Calculated results with some random noise added

At the approximate HSE06 level, a molybdenum–sulfur divacancy in molybdenite (MoS2) (P63/mmc) (remark: a lower state of v_Mo–v_S(-1) may be missing) shows a transition level above valence band (0/-1) of 0.22 eV.
According to approximate HSE06, Ag on Si's site in diamond cubic Si (Fd-3m) has a transition level above valence band (-1/-2) of 1.1 eV.